Learned estimates of DFT results for possibly hypothetical materials:

When hexagonal V$_3$InC$_2$ [P6$_3$/mmc, no. 194] is calculated with ML-DFT (r2SCAN), the plasma frequency is 3.07 eV. When Cd(0001) on Si2N2O(110) (sinoite structure) is calculated with ML-r²SCAN+rVV10 with HSE06 band edges, the electron barrier is 4.12 eV. When monoclinic LaPuBe$_2$Te$_4$S$_{16}$ [C2/m, no. 12] is calculated with ML-r²SCAN+rVV10, the mean electron effective mass is 13.6 electron masses. We ran ML-r²SCANh on tetragonal Ba$_3$Sc$_2$O$_6$ [I4/mmm, no. 139] (remark: without LO-TO splitting) and found that its highest zone-center phonon frequency is 622 cm⁻¹. We ran ML-r²SCAN+rVV10 with HSE06 band edges on a tetragonal MoO$_2$(101) contact to chalcopyrite MgGeAs$_2$(110) (remark: this method failed a lab check) and found that its electron barrier is 0.89 eV. We ran ML-r²SCAN+rVV10 on amorphous Zr38Mo32La19Sc11 oxide (remark: a learned potential made the glass) and found that its formation energy is -3.21 eV/atom. We ran ML-r²SCAN+rVV10 on monoclinic Rb$_4$OBr [C2/c, no. 15] and found that its plasma frequency is 1.40 eV. We ran ML-hybrid DFT (HSE06) on monoclinic Ba$_3$Fe$_4$O$_9$ [C2/m, no. 12] and found that its estimated band gap is 3.75 eV. When the (010) orthorhombic Zn$_2$TeO$_5$ surface [Cmcm, no. 63] is calculated with ML-DFT (r2SCAN), the ionization potential is 7.55 eV. When tetragonal Sr$_4$NiO$_5$ [I$\bar{4}$, no. 82] is calculated with ML-r²SCAN+U, the bulk modulus is 87 GPa. We ran ML-DFT (r2SCAN) on the (011) orthorhombic LiCe$_2$N$_3$ surface [Immm, no. 71] and found that its ionization potential is 3.72 eV. When the (116) tetragonal Cr$_4$Si$_3$ surface [I4/mmm, no. 139] is calculated with ML-DFT (r2SCAN), the surface energy is 1.91 J/m². When monoclinic Sr$_2$Mg$_3$SI$_2$Br$_6$ [P2$_1$/c, no. 14] is calculated with ML-r²SCAN+rVV10, the hole mass is 2.82 m_e. When a neutral Sr vacancy ($\mathrm{V_{Sr}}$) in orthorhombic Sr$_6$In$_2$Ga [Fmmm, no. 69] (Sr-rich conditions) is calculated with ML-DFT (r2SCAN), the formation energy is 1.20 eV. We ran ML-r²SCAN+rVV10 on SnO monolayer in contact with Td-WTe$_2$ and found that its unrelaxed work of separation is 0.20 J/m². We ran ML-r²SCAN with HSE06 band edges on the TiTe/BAs(001) interface (remark: this method failed a lab check) and found that its electron barrier is 1.21 eV.